compound & space group & functional & ferromagnetic stabilization energy relative to the lowest competing magnetic order [meV per magnetic atom] \\
\hline
Pt4FeMn2Sb & No. 123 & ML-r2SCAN meta-GGA & -16 \\
MoGa2O5 & No. 15 & ML-r2SCAN meta-GGA & -18 \\